{"compound": "MnGeAs", "space_group": "P4/nmm", "method": "ML-r²SCAN", "interband imaginary permittivity ε″ at 2 eV": 20.3}
{"compound": "HfTiGa8", "space_group": "Pmma", "method": "ML-r²SCAN", "interband imaginary permittivity ε″ at 2 eV": 34.4}
{"compound": "Co₄Rh₅Pt", "space_group": "C222₁, #20", "method": "ML-r²SCAN", "interband imaginary permittivity ε″ at 2 eV": 30.8}
{"compound": "ZrIr2Al4", "space_group": "Pnma", "method": "ML-r²SCAN", "interband imaginary permittivity ε″ at 2 eV": 17.8}
{"compound": "Mg₂Zn₃Si", "space_group": "R3̄m, #166", "method": "ML-r²SCAN", "interband imaginary permittivity ε″ at 2 eV": 28.8}
{"compound": "Ca₃Ir₃Al", "space_group": "Cmcm, #63", "method": "ML-r²SCAN", "interband imaginary permittivity ε″ at 2 eV": 15.4}
{"compound": "YMoN2", "space_group": "R-3m", "method": "ML-r²SCAN", "interband imaginary permittivity ε″ at 2 eV": 12.9}
{"compound": "Sr₂Zn₁₅Al₂", "space_group": "R3̄m, #166", "method": "ML-r²SCAN", "interband imaginary permittivity ε″ at 2 eV": 41.0}
{"compound": "PtGaAl₄", "space_group": "I4₁/amd, #141", "method": "ML-r²SCAN", "interband imaginary permittivity ε″ at 2 eV": 11.7}
{"compound": "PuAu", "space_group": "Immm, #71", "method": "ML-r²SCAN", "interband imaginary permittivity ε″ at 2 eV": 18.2}
{"compound": "Li₃Mg₂Zn₁₃Pt₆", "space_group": "Pmma, #51", "method": "ML-r²SCAN", "interband imaginary permittivity ε″ at 2 eV": 11.5}
{"compound": "La₂Rh₃InSn₄", "space_group": "P4̄m2, #115", "method": "ML-r²SCAN", "interband imaginary permittivity ε″ at 2 eV": 14.1}
{"compound": "Sc6PtBi2", "space_group": "P-62m", "method": "ML-r²SCAN", "interband imaginary permittivity ε″ at 2 eV": 12.5}
{"compound": "EuIn₂Bi", "space_group": "Cmcm, #63", "method": "ML-r2SCAN+rVV10", "interband imaginary permittivity ε″ at 2 eV": 24.9}
{"compound": "La₂Cu₄AuB₃", "space_group": "P4̄m2, #115", "method": "ML-r²SCAN", "interband imaginary permittivity ε″ at 2 eV": 14.5}
{"compound": "Mg₂MoOs", "space_group": "P4mm, #99", "method": "ML-r²SCAN", "interband imaginary permittivity ε″ at 2 eV": 26.3}
{"compound": "Ti₂NbZn₁₂Mo", "space_group": "P4/mmm, #123", "method": "ML-r²SCAN", "interband imaginary permittivity ε″ at 2 eV": 16.3}
{"compound": "Bi₂Ti₂O₅Te₂", "space_group": "I4/mmm, #139", "method": "ML-r2SCAN+rVV10", "interband imaginary permittivity ε″ at 2 eV": 3.96}
{"compound": "Sr₂CuNb₃", "space_group": "Fddd, #70", "method": "ML-r²SCAN", "interband imaginary permittivity ε″ at 2 eV": 17.0}
{"compound": "CaMgGeSi", "space_group": "C2/m, #12", "method": "ML-r²SCAN", "interband imaginary permittivity ε″ at 2 eV": 13.7}
{"compound": "Li15Cu3Pt2Rh10", "space_group": "P2/m", "method": "ML-r²SCAN", "interband imaginary permittivity ε″ at 2 eV": 13.3}
{"compound": "Ca₂Cu₂Rh", "space_group": "Immm, #71", "method": "ML-r²SCAN", "interband imaginary permittivity ε″ at 2 eV": 14.4}
{"compound": "Ga3Zn5", "space_group": "I4/mmm", "method": "ML-r²SCAN", "interband imaginary permittivity ε″ at 2 eV": 19.7}
{"compound": "Sr2Au2SnGe", "space_group": "P3m1", "method": "ML-r²SCAN", "interband imaginary permittivity ε″ at 2 eV": 17.3}
{"compound": "Mg₄Ag₃Zn", "space_group": "P4/mmm, #123", "method": "ML-r²SCAN", "interband imaginary permittivity ε″ at 2 eV": 18.4}
{"compound": "Ti₄Ga₂Si₃C₃", "space_group": "C2/c, #15", "method": "ML-r²SCAN", "interband imaginary permittivity ε″ at 2 eV": 18.6}
{"compound": "Th₃Ni₂", "space_group": "R3̄, #148", "method": "ML-r²SCAN", "interband imaginary permittivity ε″ at 2 eV": 26.0}
{"compound": "Y₂GeSe", "space_group": "Pmmn, #59", "method": "ML-r2SCAN+rVV10", "interband imaginary permittivity ε″ at 2 eV": 10.3}
{"compound": "PdGaAl₄", "space_group": "P3, #143", "method": "ML-r²SCAN", "interband imaginary permittivity ε″ at 2 eV": 38.1}
{"compound": "La₂GeNi₄Sn₃", "space_group": "P4̄m2, #115", "method": "ML-r²SCAN", "interband imaginary permittivity ε″ at 2 eV": 12.2}
{"compound": "BaGe₈In₄", "space_group": "I4/mmm, #139", "method": "ML-r²SCAN", "interband imaginary permittivity ε″ at 2 eV": 32.4}
{"compound": "TaMo2", "space_group": "Fmmm", "method": "ML-r²SCAN", "interband imaginary permittivity ε″ at 2 eV": 24.9}